Estimates, from a fitted model

For each compound: ML-estimated band gap [eV]; ML-estimated volume per atom [Å³]; ML-estimated modulus of rigidity [GPa]; ML-estimated hardness H [GPa]; ML-estimated coefficient of thermal conductivity [W/(m K)]
KScSe2 = 2.43 25.8 27.2 1.87 2.75
Mn0.54Be0.46SiN2 = 4.05 9.74 120 17.9 15.4
Cd3AsSe4Br = 2.18 26.9 13.8 1.27 0.62
Ru0.99Ni0.01Ge2 = 0.31 15.26 93 7.6 4.96
RbV2.4As0.6O8 = 2.33 15.03 24.1 4.31 1.79
GdVTe2O8 = 2.60 13.85 40.3 4.73 1.50
Ba0.75Hg0.25Sb7Se9 = 0.86 28.4 17.3 0.99 0.64
SrSMo2O9 (P21) = 3.20 14.25 21.5 3.77 1.58